# Surrogate-model predictions for known or invented materials (not calculations)

Sn(100)–monolayer MoSi2N4 interface by ML-r2SCAN+rVV10 → unrelaxed separation energy per unit area 0.32 J/m2
Ti2CCl2–monolayer MoSSe (S side down) interface by ML-r2SCAN+rVV10 → unrelaxed separation energy per unit area 0.30 J/m2
ZrTe2–monolayer α-In2Se3 (octahedral In down) interface by ML-r2SCAN+rVV10 → unrelaxed separation energy per unit area 0.28 J/m2
monolayer WSSe (Se side down) on RhTe2 by ML-r2SCAN+rVV10 → unrelaxed separation energy per unit area 0.31 J/m2
Cu(111)–monolayer GeS interface by ML-r2SCAN+rVV10 → unrelaxed separation energy per unit area 1.14 J/m2
NbSe2–monolayer WSi2N4 interface by ML-r2SCAN+rVV10 → unrelaxed separation energy per unit area 0.31 J/m2
monolayer PbI2 on Ti2AuCl2 by ML-r2SCAN+rVV10 → unrelaxed separation energy per unit area 0.20 J/m2
NiSi2(110)–monolayer PbI2 interface by ML-r2SCAN+rVV10 → unrelaxed separation energy per unit area 0.26 J/m2
Al(110)–monolayer MoTe2 interface by ML-r2SCAN+rVV10 → unrelaxed separation energy per unit area 0.58 J/m2
RhTe2–monolayer HfS2 interface by ML-r2SCAN+rVV10 → unrelaxed separation energy per unit area 0.26 J/m2
Ir(111)–monolayer ZrS3 interface by ML-r2SCAN+rVV10 → unrelaxed separation energy per unit area 2.01 J/m2
monolayer BiOCl on AuAl2(111) by ML-r2SCAN+rVV10 → unrelaxed separation energy per unit area 0.35 J/m2
monolayer Bi2Te3 on Ru(10-10) by ML-r2SCAN+rVV10 → unrelaxed separation energy per unit area 3.34 J/m2
monolayer α-In2Se3 (tetrahedral In down) on Zn(0001) by ML-r2SCAN+rVV10 → unrelaxed separation energy per unit area 0.33 J/m2
NbS2–monolayer α-In2Se3 (tetrahedral In down) interface by ML-r2SCAN+rVV10 → unrelaxed separation energy per unit area 0.26 J/m2
HfSiS–monolayer MoSi2N4 interface by ML-r2SCAN+rVV10 → unrelaxed separation energy per unit area 0.32 J/m2